Compound  Symmetry  Functional  Sound velocity vT (shear mode) [km s⁻¹]
Y4Cu3O4S4  I-42m  ML-r²SCAN  2.97
Ba4ZrAs4  P42/nmc  ML-r2SCAN+rVV10  1.82
Y4NTe3  Cmmm  ML-r2SCAN+rVV10  2.63
SrAu2ZnAl  I-4m2  ML-r²SCAN  1.43
Ca2MgGeO  P31m  ML-r²SCAN  3.90
V4ZnGaC2  P-6m2  ML-r²SCAN  4.39
Y11Cu2SiS6  Cmcm  ML-r²SCAN  3.11
C2H3F2NO  P21/c  ML-r2SCAN+rVV10  2.12